| Crystal | Space group | Functional | Remark | Result |
|---|---|---|---|---|
| LiMg2VN3F | Amm2 | ML-r2SCAN | - | static dielectric constant ε0 15.8 |
| amorphous Si39Sc33Al28 oxide | - | ML-r2SCAN | a learned potential made the glass | per-atom formation energy -3.22 eV/atom |
| Mn3Nb2AuHg | P4/mmm | ML-r2SCAN | - | bulk modulus K 111 GPa |
| rhombohedral Ba3As2O8(01-12)/cubic GdSb(100) interface | - | ML-r²SCAN+rVV10 | this method failed a lab check | ideal work of separation (W_sep) 0.71 J m-2 |